CaBr2O6 is known to have a room-temperature ML-estimated stiffness coefficient C11 of 61 GPa.
Y2Ni1.25Co0.75Se2O3 is known to have a room-temperature ML-estimated band gap of 1.61 electron-volts.
Li4.12PS4.2O1.05Cl2.88 is known to have a room-temperature ML-estimated band gap of 3.50 electron-volts.
LuSn is known to have a room-temperature ML-estimated Debye temperature of 201 kelvins.